{"formula": "interface of Si₀.₈₇₅Ge₀.₁₂₅ with Zn₀.₅₆₂₅Cd₀.₄₃₇₅S, (001) orientation, at the in-plane lattice constant of In₀.₃₇₅Ga₀.₆₂₅As", "xc": "ML-HSE06+SOC", "remark": "this method failed a lab check", "conduction band step from Si₀.₈₇₅Ge₀.₁₂₅ to Zn₀.₅₆₂₅Cd₀.₄₃₇₅S [eV]": 0.34}
{"formula": "interface of In₀.₅₆₂₅Al₀.₄₃₇₅As₀.₇₅P₀.₂₅ with MgS₀.₁₈₇₅Se₀.₈₁₂₅, (001) orientation, at the in-plane lattice constant of Zn₀.₂₅Cd₀.₇₅Se", "xc": "ML-HSE06+SOC", "remark": "this method failed a lab check", "conduction band step from In₀.₅₆₂₅Al₀.₄₃₇₅As₀.₇₅P₀.₂₅ to MgS₀.₁₈₇₅Se₀.₈₁₂₅ [eV]": 0.51}
{"formula": "interface of Zn₀.₈₇₅Mg₀.₁₂₅S₀.₀₆₂₅Se₀.₉₃₇₅ with Ge, (001) orientation, at the in-plane lattice constant of Ge", "xc": "ML-HSE06+SOC", "remark": "this method failed a lab check", "conduction band step from Zn₀.₈₇₅Mg₀.₁₂₅S₀.₀₆₂₅Se₀.₉₃₇₅ to Ge [eV]": -0.07}
{"formula": "interface of Al₀.₇₅Ga₀.₂₅As₀.₃₇₅P₀.₄₃₇₅Sb₀.₁₈₇₅ with Al₀.₅Ga₀.₅As, (110) orientation, at the in-plane lattice constant of Ge", "xc": "ML-HSE06+SOC", "remark": "this method failed a lab check", "conduction band step from Al₀.₇₅Ga₀.₂₅As₀.₃₇₅P₀.₄₃₇₅Sb₀.₁₈₇₅ to Al₀.₅Ga₀.₅As [eV]": 0.28}
{"formula": "interface of In₀.₅₆₂₅Ga₀.₄₃₇₅P with In₀.₂₅Al₀.₂₅Ga₀.₅Sb, (001) orientation, at the in-plane lattice constant of In₀.₇₅Ga₀.₂₅As₀.₉₃₇₅Sb₀.₀₆₂₅", "xc": "ML-HSE06+SOC", "remark": "this method failed a lab check", "conduction band step from In₀.₅₆₂₅Ga₀.₄₃₇₅P to In₀.₂₅Al₀.₂₅Ga₀.₅Sb [eV]": 0.61}
{"formula": "interface of In₀.₁₂₅Al₀.₁₂₅Ga₀.₇₅As with In₀.₆₂₅Al₀.₃₁₂₅Ga₀.₀₆₂₅P, (110) orientation, at the in-plane lattice constant of InP", "xc": "ML-HSE06+SOC", "remark": "this method failed a lab check", "conduction band step from In₀.₁₂₅Al₀.₁₂₅Ga₀.₇₅As to In₀.₆₂₅Al₀.₃₁₂₅Ga₀.₀₆₂₅P [eV]": 0.45}
{"formula": "interface of In₀.₄₃₇₅Ga₀.₅₆₂₅As₀.₃₇₅Sb₀.₆₂₅ with Ge, (001) orientation, at the in-plane lattice constant of Si", "xc": "ML-HSE06+SOC", "remark": "this method failed a lab check", "conduction band step from In₀.₄₃₇₅Ga₀.₅₆₂₅As₀.₃₇₅Sb₀.₆₂₅ to Ge [eV]": 0.22}
{"formula": "AlSb/In0.6875Al0.25Ga0.0625As0.6875Sb0.3125 on GaSb(001)", "xc": "ML-HSE06+SOC", "remark": "this method failed a lab check", "conduction band step from AlSb to In₀.₆₈₇₅Al₀.₂₅Ga₀.₀₆₂₅As₀.₆₈₇₅Sb₀.₃₁₂₅ [eV]": -0.98}
{"formula": "interface of ZnS₀.₄₃₇₅Te₀.₅₆₂₅ with In₀.₆₂₅Al₀.₃₇₅As₀.₉₃₇₅P₀.₀₆₂₅, (001) orientation, at the in-plane lattice constant of GaAs", "xc": "ML-HSE06+SOC", "remark": "this method failed a lab check", "conduction band step from ZnS₀.₄₃₇₅Te₀.₅₆₂₅ to In₀.₆₂₅Al₀.₃₇₅As₀.₉₃₇₅P₀.₀₆₂₅ [eV]": -0.52}
{"formula": "interface of Al₀.₈₇₅Ga₀.₁₂₅N with In₀.₁₈₇₅Al₀.₅Ga₀.₃₁₂₅N, (0001) orientation, at the in-plane lattice constant of GaN", "xc": "ML-HSE06+SOC", "remark": "this method failed a lab check", "conduction band step from Al₀.₈₇₅Ga₀.₁₂₅N to In₀.₁₈₇₅Al₀.₅Ga₀.₃₁₂₅N [eV]": -1.12}
{"formula": "interface of In₀.₈₇₅Ga₀.₁₂₅P with Al₀.₀₆₂₅Ga₀.₉₃₇₅As₀.₄₃₇₅Sb₀.₅₆₂₅, (001) orientation, at the in-plane lattice constant of InP", "xc": "ML-HSE06+SOC", "remark": "this method failed a lab check", "conduction band step from In₀.₈₇₅Ga₀.₁₂₅P to Al₀.₀₆₂₅Ga₀.₉₃₇₅As₀.₄₃₇₅Sb₀.₅₆₂₅ [eV]": 0.23}
{"formula": "In0.3125Ga0.6875P/Al0.3125Ga0.6875As0.25P0.75 on GaP(110)", "xc": "ML-HSE06+SOC", "remark": "this method failed a lab check", "conduction band step from In₀.₃₁₂₅Ga₀.₆₈₇₅P to Al₀.₃₁₂₅Ga₀.₆₈₇₅As₀.₂₅P₀.₇₅ [eV]": 0.04}
{"formula": "interface of InP with In₀.₃₁₂₅Al₀.₆₈₇₅As₀.₆₂₅P₀.₃₇₅, (001) orientation, at the in-plane lattice constant of In₀.₃₁₂₅Ga₀.₆₈₇₅P", "xc": "ML-HSE06+SOC", "remark": "this method failed a lab check", "conduction band step from InP to In₀.₃₁₂₅Al₀.₆₈₇₅As₀.₆₂₅P₀.₃₇₅ [eV]": 0.23}
{"formula": "interface of In₀.₆₈₇₅Al₀.₀₆₂₅Ga₀.₂₅As with In₀.₅₆₂₅Ga₀.₄₃₇₅As₀.₅₆₂₅P₀.₄₃₇₅, (001) orientation, at the in-plane lattice constant of In₀.₈₇₅Ga₀.₁₂₅P", "xc": "ML-HSE06+SOC", "remark": "this method failed a lab check", "conduction band step from In₀.₆₈₇₅Al₀.₀₆₂₅Ga₀.₂₅As to In₀.₅₆₂₅Ga₀.₄₃₇₅As₀.₅₆₂₅P₀.₄₃₇₅ [eV]": 0.23}
{"formula": "interface of In₀.₁₈₇₅Al₀.₅Ga₀.₃₁₂₅P with Si₀.₈₇₅Sn₀.₁₂₅, (110) orientation, at the in-plane lattice constant of In₀.₂₅Ga₀.₇₅As", "xc": "ML-HSE06+SOC", "remark": "this method failed a lab check", "conduction band step from In₀.₁₈₇₅Al₀.₅Ga₀.₃₁₂₅P to Si₀.₈₇₅Sn₀.₁₂₅ [eV]": -0.33}
{"formula": "GaAs0.1875Sb0.8125/AlSb on CdSe0.6875Te0.3125(110)", "xc": "ML-HSE06+SOC", "remark": "this method failed a lab check", "conduction band step from GaAs₀.₁₈₇₅Sb₀.₈₁₂₅ to AlSb [eV]": 0.96}